None of the values below was calculated or measured; each is a machine-learned estimate of what the named method would yield. Some random noise has been added.

Next is interstitial titanium held at the dopant-decorated vacancy Be4V in diamond-cubic Ge (Fd-3m), where ML-HSE06 hybrid DFT puts the sequential binding energy (energy with which the preformed neutral cluster holds one further neutral interstitial) at about 2.14 eV.
Using ML-HSE06 hybrid DFT, we find that the binding energy (positive if they attract) (between neutral defects) for a defect pair of silver replacing tin and tellurium replacing oxygen in rutile tin dioxide is 3.81 eV.
Property: dopant segregation energy (positive if the dopant prefers the semiconductor interior to every interface site); system: zinc on a host lattice site at the boundary between SiGe3 (001) and a film of Y0.8Ta0.2O1.7 (remark: an idealized interface; a learned potential made the glass); ML-r2SCAN meta-GGA value: about -0.1 eV.
Entry for the Hf3Rh5/Ge (100) interface with the Fe_i defect (remark: an idealized interface): ML-r2SCAN meta-GGA dopant segregation energy (positive if the dopant prefers the semiconductor interior to every interface site) = -2.5 eV.
When the Cd_{Ge}–P_{O} center in quartz-type germanium dioxide is treated with ML-HSE06 hybrid DFT, the binding energy (positive if they attract) (between neutral defects) is 5.7 eV.
If you need the separation energy per unit area (after relaxation, impurity kept on the side that minimizes the energy) for the CuPd (110)/ZnGa2O4 (001) boundary decorated with sulfur at a dose of 2.9e14 cm^-2 (remark: not checked against measurements), ML-r2SCAN meta-GGA gives 0.5 J/m^2.
For a system consisting of the nearest-neighbour configuration of a single chromium adatom and one vanadium atom adsorbed on the sheet in WSe2 monolayer (remark: all defects neutral), the ML-HSE06 hybrid DFT defect-defect binding energy is 2.47 eV.
For a vacant site bordered by one Se in substitutional positions in diamond cubic Si (Fd-3m) with one boron atom in an interstitial position attached (remark: all defects neutral), the ML-HSE06 hybrid DFT binding energy of the added interstitial is 5.5 eV.
